Neural-network predictions for possibly hypothetical materials

ML-r2SCAN+U run on Li7NpO6 (R3), for T = 300 K finished: κL (isotopically pure) = 3.8 W/(m·K)
ML-DFT-r2SCAN run on TiSrO3 (R3c) (remark: without LO-TO splitting) finished: top zone-centre optical mode = 805 cm^-1
ML-DFT-r2SCAN run on Sc6WSe2 (P-62m) finished: predicted band gap = 0.00 eV
ML-DFT-r2SCAN run on NbV3O11 (R3m) finished: modulus of rigidity (G) = 29.3 GPa